Approximate values from a learned model for possibly hypothetical materials (not simulated directly):

Formula  Symmetry  Case  Method  Remark  Result
BaMg3(CO3)4  R32  K on Ba's site, in the growth that favours it most  ML-r2SCAN with HSE06 band edges  further charges may be stable  energy of defect formation with the Fermi level at the gap centre -1.36 eV
amorphous BZrSiOxNy (B:Zr:Si = 60:23:17, O:N = 58:42)  -  -  ML-DFT (r2SCAN)  a learned potential made the glass  static dielectric constant ε_0 8.7
SnLa2O4  P4/ncc, tetragonal  -  ML-hybrid DFT (HSE06)  -  ion-clamped dielectric constant 4.68
SrTiTeO5  Pc  -  ML-DFT (r2SCAN)  -  shear modulus of elasticity 38.5 GPa
W  Im-3m  dilute As solute  ML-DFT (r2SCAN)  -  ΔH_sol (elemental solute reference) 1.93 eV
MgSe2  Pa-3  N on Se's site  ML-hybrid DFT (HSE06)  further charges may be stable  (+/0) charge transition level above the VBM 0.21 eV
CaSiO3 (monocalcium silicate)  P2_1/m, monoclinic  Li dopant on a Ca site  ML-DD-RSH-CAM  further charges may be stable  (0/-) charge transition level above the VBM 2.67 eV
BiHg2AgBeB2S8  Pmn2_1, orthorhombic  -  ML-r2SCANh  without LO-TO splitting  top zone-centre optical mode 784 1/cm
CsBaSbMoO6  F-43m, cubic  -  ML-DFT (r2SCAN)  -  B_0 157 GPa
MgPbCaCl6  P2, monoclinic  -  ML-r2SCAN+rVV10  -  electron effective mass m* 1.27 m₀
β-Al1.25In0.25Ga0.5O3/β-Al0.75In0.5Ga0.75O3 heterostructure grown on β-Al0.5Ga1.5O3(−201)  -  -  an ML model of a dielectric-dependent hybrid with spin–orbit coupling  this method failed a lab check  conduction-band offset (β-Al0.75In0.5Ga0.75O3 minus β-Al1.25In0.25Ga0.5O3) -0.62 eV
single-layer Sb2Te3/Co(10-10) interface  -  -  ML-r2SCAN+rVV10  -  unrelaxed interfacial cleavage energy 2.26 J/m²
PdTi–SiO2 interface  -  -  ML-DFT (r2SCAN)  a learned potential made the glass  work of separation with slabs frozen at the interface geometry 1.71 J/m²
Ga0.75In0.25P/MgSe heterostructure grown on GaAs(001)  -  -  ML-HSE06 with spin–orbit coupling  this method failed a lab check  conduction-band offset (MgSe minus In0.25Ga0.75P) 0.17 eV
Re6Cu4Te3S8  R-3c, rhombohedral  temp. 300 K  ML-DFT (r2SCAN)  -  phonon thermal conductivity of the isotopically pure crystal 2.12 W/m·K
C8H10K2As2Zn(20-1) surface  C2/c, monoclinic  from the bulk band edges  ML-hybrid DFT (HSE06)  -  ionization potential 5.13 eV